Approximate values from a learned model for real and hypothetical materials

With ML-r²SCAN, we obtain for Cr2Pt2C(10-13) (P63/mmc) a surface energy of 2.00 J/m2.
With ML-r²SCAN, we obtain for La5Al3Ga2C5O5(01-15) (R-3m) a surface energy of 1.16 J/m2.
With ML-r²SCAN, we obtain for Tb3CuPbS7(10-10) (P63) a surface energy of 0.52 J/m2.
Calculations on Ba2AgGe(012) (P21/m) with ML-r²SCAN yield a surface energy of 0.46 J/m2.
With ML-r²SCAN, we obtain for Ca2BeH2F4(100) (I-42m) a surface energy of 0.55 J/m2.
Calculations on Ta2AlB2(310) (P4/mbm) with ML-r²SCAN yield a surface energy of 2.80 J/m2.
With ML-r²SCAN, we obtain for CaEu4O6(001) (Cmcm) a surface energy of 0.97 J/m2.
With ML-r²SCAN, we obtain for Ti4Cu4Hg(103) (I4/mmm) a surface energy of 1.85 J/m2.
With ML-r²SCAN, we obtain for CaHfTi4N6(001) (Cmmm) a surface energy of 1.30 J/m2.
Calculations on NbNi3O6(131) (Cmmm) with ML-r²SCAN yield a surface energy of 1.18 J/m2.
Calculations on RbLi3B4C4(0001) (P-3m1) with ML-r2SCAN+rVV10 yield a surface energy of 0.57 J/m2.
With ML-r2SCAN+rVV10, we obtain for the (201) surface of Ca5Sn2P6 (Pbam) a surface energy of 0.88 J/m2.